Approximate values: calculated results with some random noise added.

[approximate HSE06] The pairing energy for neutral defects (positive = bound) for the sulfur-phosphorus pair (S_N–P_N) in hexagonal GaN is -0.1 eV.
According to approximate HSE06, the pairing energy for neutral defects (positive = bound) for the lithium-gallium pair (Li_i–Ga_Ge) in diamond-cubic Ge equals about 1.21 eV.
When the vacancy-phosphorus pair (Vac_Zr–P_Si) in ZrSiO4 (I41/amd) (remark: P_Si–v_Zr can rearrange into a lower defect) is treated with approximate PBE0, the transition level (−1/−3) above Ev is 1.61 eV.
The approximate r2SCAN+rVV10 work of adhesion W_adh for rigid separation for monolayer BiOBr on Mo(110) is about 0.7 J/m2.
For the diffusion activation energy for copper-vacancy-assisted migration of copper-site zirconium in fcc Cu, the approximate r²SCAN value is 1.8 eV.
If you need the work of separation for a Cu2CdSnTe4(001)/cubic GaN(100) stack, approximate r2SCAN+rVV10 gives 2.1 J/m2.
The dopant energy at the interface relative to that in bulk Al0.5Ga0.5As obtained with approximate r²SCAN for Cd replacing Al or Ga at the interface of Al0.5Ga0.5As grown on GaAs(001) (0.78×10¹⁴ atoms/cm²) is -0.1 eV.
For F on O's site in cubic Y2O3 (Ia-3), the transition level (+1/−1) above Ev expected from approximate HSE06 is about 4.64 eV.
